Output of a DFT surrogate for materials that may not exist (not first-principles results).

Compound & Space group & Case & Functional & Result \\
\hline
CaSr2Cd & No. 63 & - & ML-r²SCAN & interband ε2 (2 eV) 5.85 \\
CdFeSN & No. 29 & calculated at 300 K & ML-r²SCAN & lattice thermal conductivity 7.0 W/(m K) \\